Estimated by a model fitted to DFT

Q: What does estimated r2SCAN+rVV10 give for SrNb4O6(001) (P4/mmm) with a Ni2B(110) (I4/mcm) overlayer?
A: The work of interfacial separation is 1.74 J/m2.

Q: What does estimated r2SCAN+rVV10 give for Ca-terminated CaZrO3(010) (orthorhombic perovskite type) covered by Pd(001) (remark: this method failed a lab check: a work of adhesion's change between two substrates)?
A: The work of separation (WoS) is 1.34 J/m2.

Q: What does estimated r2SCAN+rVV10 give for MgWO4(010) (wolframite type) covered by NiAl(110) (remark: this method failed a lab check: a work of adhesion's change between two substrates)?
A: The work of separation (WoS) is 0.72 J/m2.

Q: What does estimated r2SCAN+rVV10 give for KMgF3(110) (cubic perovskite type) covered by Be(0001) (remark: this method failed a lab check: a work of adhesion's change between two substrates)?
A: The work of separation (WoS) is 0.55 J/m2.

Q: What does estimated r2SCAN+rVV10 give for TiS3(001) (P21/m) with a Pt3Ge2(100) (Pnma) overlayer (remark: this method failed a lab check: work of separation)?
A: The work of interfacial separation is 1.24 J/m2.

Task: estimate the estimated r2SCAN+rVV10 result for P6/mmm AlB2(10-11) on Fm-3m Au(110).
Answer: work of interfacial separation 2.62 J/m2

Task: estimate the estimated r2SCAN+rVV10 result for P6/mmm YSi2(11-20) on Pm-3m CoAl(100).
Answer: work of interfacial separation 4.87 J/m2

Task: estimate the estimated r2SCAN+rVV10 result for MgAl2O4(111) (Fd-3m) with a Mg2Ge(111) (Fm-3m) overlayer.
Answer: work of interfacial separation 2.59 J/m2

Q: What does estimated r2SCAN+rVV10 give for TiSe(10-10) (P63/mmc) with a MoO2(101) (P42/mnm) overlayer?
A: The work of interfacial separation is 1.06 J/m2.

Q: What does estimated r2SCAN+rVV10 give for P6/mmm SrPd5(10-10) on Fm-3m LaTe(100)?
A: The work of interfacial separation is 2.73 J/m2.

Q: What does estimated r2SCAN+rVV10 give for ScB2(0001) (P6/mmm) with a NbB2(0001) (P6/mmm) overlayer?
A: The work of interfacial separation is 8.22 J/m2.

Task: estimate the estimated r2SCAN+rVV10 result for Mg(0001) (P63/mmc) with a NdPt2(100) (Fd-3m) overlayer.
Answer: work of interfacial separation 2.42 J/m2

Q: What does estimated r2SCAN+rVV10 give for GaN(110) (F-43m) with an YSi2(001) (I41/amd) overlayer (remark: this method failed a lab check: work of separation)?
A: The work of interfacial separation is 1.72 J/m2.

Q: What does estimated r2SCAN+rVV10 give for Ca2Pt3O8(0001) (R-3m) with a NaRhO2(0001) (R-3m) overlayer?
A: The work of interfacial separation is 1.93 J/m2.

Task: estimate the estimated r2SCAN+rVV10 result for Na(100) (Im-3m) with a WTe2(001) (Pmn21) overlayer.
Answer: work of interfacial separation 0.7 J/m2

Task: estimate the estimated r2SCAN+rVV10 result for BN(110) (F-43m) with a ScRh3(110) (Pm-3m) overlayer (remark: this method failed a lab check: work of separation).
Answer: work of interfacial separation 1.99 J/m2